Within ML-HSE06 on a learned potential's paths, O vacancy migration in monoclinic SiO2 (silica) in C2/c (ion charge: 2, path: the easiest) is found to have a migration barrier of 1.02 eV.